Estimated by a model fitted to DFT

Crystal	Symmetry	System	Theory	Remark	Result
zinc-blende InP	F-43m	Ca on the In site paired with S replacing a P atom	estimated HSE06	-	complex binding energy for total charge 0 0.64 eV
baddeleyite-type HfO2	-	P_O-Ti_Hf pair	surrogate HSE06	shallow levels aren't counted	transition level above valence band (-2/-3) 5.65 eV
zinc-blende GaAs	-	C_Ga-Cu_Ga complex	ML-HSE06	shallow levels aren't counted	ε(0/-1) − E_V 0.29 eV
alpha-Ge	-	Li_i defect and the Se_Ge substitutional defect on neighbouring sites	ML-HSE06	shallow levels aren't counted	+3/+1 level, VBM-referenced 0.39 eV
cubic Y2O3	-	C on Y's site next to C on Y's site	ML-HSE06	-	binding energy (attraction positive) for C_Y(+1) + C_Y(+2) → C_Y–C_Y(+3) 1.6 eV
Si	Fd-3m	Ag(i) in the 0 charge state, diamond-cubic	ML-predicted HSE06	-	migration energy 0.38 eV
zinc-blende SiGe	-	P_Ge-K_i complex, an ordered alloy	surrogate HSE06	-	binding energy of the neutral pair 0.27 eV
4H-SiC	P63mc	nearest-neighbor pair of substitutional ruthenium on the silicon sublattice and aluminum on the silicon site	surrogate HSE06	-	binding energy of the pair in charge state -1 0.15 eV